Approximate values from a learned model for possibly hypothetical materials.

- C15H19IN2O2S (space group P-1): ML-r2SCAN+rVV10 shifted to the HSE06 gap Abbe's number 22.0
- K3Li2InBr6 (space group C2/m): ML-r2SCAN+rVV10 shifted to the HSE06 gap Abbe's number 19.1
- CrMn3O16P4 (space group Pm): ML-r2SCAN+U shifted to the HSE06 gap Abbe's number 16.1
- AlF3 (space group Pnma): ML-r2SCAN shifted to the HSE06 gap Abbe's number 130